Surrogate-model predictions

AlB$_{2}$(0001)/RuAl$_{2}$(001)
functional: ML-r²SCAN+rVV10
remark: this method failed a lab check: work of separation
interfacial work of separation: 3.14 J/m²

Zr$_{5}$Si$_{3}$(10$\bar{1}$1)/Ta$_{4}$AlC$_{3}$(0001)
functional: ML-r²SCAN+rVV10
interfacial work of separation: 3.68 J/m²

CuMnAs(001)/Cu$_{3}$Al(021)
functional: ML-r²SCAN+rVV10
interfacial work of separation: 3.12 J/m²

AuSn$_{4}$(010)/FeP$_{2}$(101)
functional: ML-r²SCAN+rVV10
remark: this method failed a lab check: work of separation
interfacial work of separation: 1.65 J/m²

Nb$_{4}$N$_{5}$(100)/Sn(101)
functional: ML-r²SCAN+rVV10
interfacial work of separation: 1.4 J/m²

P-4m2 Si3Ge(112) [diamond structure (110)] on P63/mmc LiO(11-20)
functional: ML-r²SCAN+rVV10
interfacial work of separation: 3.42 J/m²

IrO$_{2}$(110)/LaSb(100)
functional: ML-r²SCAN+rVV10
interfacial work of separation: 2.73 J/m²

LaRh$_{2}$(111)/hexagonal Co(10$\bar{1}$0)
functional: ML-r²SCAN+rVV10
interfacial work of separation: 2.81 J/m²

I-42m Cu2CdGeSe4(001) on Pm-3m Mg3NF3(100)
functional: ML-r²SCAN+rVV10
interfacial work of separation: 0.73 J/m²

Pm-3n Nb3Te(111) on Fd-3m LaMg2(111)
functional: ML-r²SCAN+rVV10
interfacial work of separation: 2.3 J/m²

α-W(110)/LaPd$_{3}$(100)
functional: ML-r²SCAN+rVV10
interfacial work of separation: 4.34 J/m²

Ga(001)/TlCl(100)
functional: ML-r²SCAN+rVV10
remark: this method failed a lab check: work of separation
interfacial work of separation: 0.33 J/m²

Pt$_{2}$Te$_{3}$(0001)/Pd$_{7}$Se$_{4}$(010)
functional: ML-r²SCAN+rVV10
interfacial work of separation: 1.16 J/m²

Ta$_{2}$Te$_{3}$(20$\bar{1}$)/Nb$_{3}$Te(100)
functional: ML-r²SCAN+rVV10
interfacial work of separation: 1.65 J/m²

Mo(110)/Ti$_{6}$O(10$\bar{1}$0)
functional: ML-r²SCAN+rVV10
interfacial work of separation: 4.38 J/m²

MgAl$_{2}$O$_{4}$(001)/Fe(110) interface
functional: ML-r²SCAN+rVV10
remark: this method failed a lab check: a work of adhesion's change between two substrates
interfacial work of separation: 1.08 J/m²

ZnSe(100)/La$_{2}$Si$_{2}$O$_{7}$(001)
functional: ML-r²SCAN+rVV10
interfacial work of separation: 0.74 J/m²

Cu(111)/PrCd(100)
functional: ML-r²SCAN+rVV10
interfacial work of separation: 2.5 J/m²

ZrSi(001)/SrTl(111)
functional: ML-r²SCAN+rVV10
interfacial work of separation: 1.69 J/m²

CrB(010)/CsCl(100)
functional: ML-r²SCAN+rVV10
remark: this method failed a lab check: work of separation
interfacial work of separation: 0.68 J/m²

Pd$_{4}$S(100)/YPt$_{3}$(111)
functional: ML-r²SCAN+rVV10
interfacial work of separation: 3.48 J/m²

cubic ZnS(110)/Dy$_{2}$O$_{2}$Te(101)
functional: ML-r²SCAN+rVV10
interfacial work of separation: 0.62 J/m²

ErSb(100)/tetragonal YSi$_{2}$(001)
functional: ML-r²SCAN+rVV10
interfacial work of separation: 1.16 J/m²

YTaO$_{4}$(010)/NaErS$_{2}$(0001)
functional: ML-r²SCAN+rVV10
interfacial work of separation: 0.37 J/m²